Learned estimates of DFT results for known or invented materials (not simulated directly).

RhO2 on AlGaAs2(110)
functional: ML-r2SCAN with HSE06 band edges
remark: this method failed a lab check
electron barrier: 1.41 eV

film of PtSn$_2$ on Si(111)
functional: ML-r2SCAN with HSE06 band edges
remark: this method failed a lab check
electron barrier: 0.73 eV

film of Mg on H-terminated diamond(111)
functional: ML-r2SCAN with HSE06 band edges
remark: this method failed a lab check
electron barrier: 4.68 eV

Yb3Si5 on 6H-SiC(0001)
functional: ML-r2SCAN with HSE06 band edges
remark: this method failed a lab check
electron barrier: 0.94 eV

film of CaAg on CdSe(0001)
functional: ML-r2SCAN with HSE06 band edges
remark: this method failed a lab check
electron barrier: -0.54 eV

film of Hf$_2$Cu on CdZnTe$_2$(001)
functional: ML-r2SCAN with HSE06 band edges
remark: this method failed a lab check
electron barrier: 0.61 eV

CuAl on AlGaN2(10-10)
functional: ML-r2SCAN with HSE06 band edges
remark: this method failed a lab check
electron barrier: 1.77 eV

film of Ca$_5$Sb$_3$ on AlGaAs$_2$(110)
functional: ML-r2SCAN with HSE06 band edges
remark: this method failed a lab check
electron barrier: 0.82 eV

HfMo2 on AlSb(001)
functional: ML-r2SCAN with HSE06 band edges
remark: this method failed a lab check
electron barrier: 0.91 eV

film of Ni$_2$In on Ge(001)
functional: ML-r2SCAN with HSE06 band edges
remark: this method failed a lab check
electron barrier: 0.57 eV

film of TiNi$_2$Ga on ZnS(110)
functional: ML-r2SCAN with HSE06 band edges
remark: this method failed a lab check
electron barrier: 1.25 eV

film of GdSi on GaN(0001)
functional: ML-r2SCAN with HSE06 band edges
remark: this method failed a lab check; 4f levels left out
electron barrier: 0.49 eV

film of TiCu$_2$Al on GaN(10-10)
functional: ML-r2SCAN with HSE06 band edges
remark: this method failed a lab check
electron barrier: 0.66 eV

film of YB$_2$ on Ge(001)
functional: ML-r2SCAN with HSE06 band edges
remark: this method failed a lab check
electron barrier: 0.39 eV

Hf4CuSi4 on Si(001), with segregated Au
functional: ML-r2SCAN with HSE06 band edges
remark: this method failed a lab check
electron barrier: 0.41 eV

film of Pd$_5$In$_3$ on Ge(111)
functional: ML-r2SCAN with HSE06 band edges
remark: this method failed a lab check
electron barrier: 0.65 eV